# Output of a DFT surrogate for materials that may not exist

With ML-DFT (r2SCAN), we obtain for BaMgSiSe4 (P21/m) an E_f of -1.36 eV/atom.
With ML-r2SCAN with HSE06 band edges, we obtain for VIr₃/Si(100), with Y segregated at the interface (remark: this method failed a lab check) an n-type Schottky barrier height of 0.54 eV.
With ML-r2SCAN+rVV10 with HSE06 band edges, we obtain for P63/mmc ScAl3C3(0001) on R-3m MgB9N(0001) a valence band offset of the film with respect to the substrate of 1.08 eV.
Calculations on TaGeOx glass (Ta:Ge = 58:42) with ML-hybrid DFT (HSE06) (remark: a learned potential made the glass) yield a predicted band gap including tail states of 4.80 eV.